Estimated by a model fitted to DFT

When Fd-3m PrPt2(111) on Fd-3m ZrW2(111) is calculated with ML-r2SCAN+rVV10, the work of separation per unit area is 4.89 J/m^2. We ran ML-r2SCAN+rVV10 on Pm-3m LuMg(100)/Pnma ZrGe(110) and found that its work of separation per unit area is 2.68 J/m^2. We ran ML-r2SCAN+rVV10 on Pm-3m PrHg(110)/C2/m Sr2Ru3O10(10-1) and found that its work of separation per unit area is 4.55 J/m^2. We ran ML-r2SCAN+rVV10 on R-3m CaGa2As2(10-14)/Fm-3m Na2Se(111) and found that its work of separation per unit area is 0.51 J/m^2. We ran ML-r2SCAN+rVV10 on Fm-3m Ir(110) on Fm-3m Al(110) and found that its work of separation per unit area is 6.65 J/m^2. When Pmmn Cu3Al(100)/Fm-3m PtSn2(111) is calculated with ML-r2SCAN+rVV10, the work of separation per unit area is 1.72 J/m^2. When Fm-3m Au(100) on Pm-3m FeCo(110) is calculated with ML-r2SCAN+rVV10, the work of separation per unit area is 3.38 J/m^2. When Fm-3m Na2O(110)/R-3m Sr3V2O8(01-12) is calculated with ML-r2SCAN+rVV10, the work of separation per unit area is 1.11 J/m^2.